Machine-learning estimates, not calculations

| crystal | theory | remark | work of separation [J/m2] |
|---|---|---|---|
| TiSi<sub>2</sub>(111) [Fddd] on CaAg(111) | estimated r²SCAN+rVV10 | - | 1.8 |
| TaN(11-20) [P-6m2] on InGaP<sub>2</sub>(100) [zincblende (110)] | estimated r²SCAN+rVV10 | this method failed a lab check: work of separation | 1.8 |
| hexagonal C(0001) on Ru(0001) | estimated r²SCAN+rVV10 | - | 0.6 |
| RuAl(111) [Pm-3m]/Rb₂PtCl₆(111) [Fm-3m] | estimated r²SCAN+rVV10 | this method failed a lab check: work of separation | 1.3 |
| ZrSi<sub>2</sub>(010) on Ta(110) | estimated r²SCAN+rVV10 | - | 5 |
| Pm-3m YPt3(100) on I4/mcm Hf2Si(211) | estimated r²SCAN+rVV10 | - | 5 |
| C2/m CuAl(11-2) on Fm-3m ScSb(100) | estimated r²SCAN+rVV10 | - | 1.5 |
| SiC(11−20) (4H structure)–Li(110) interface | estimated r²SCAN+rVV10 | this method failed its lab check | 2.4 |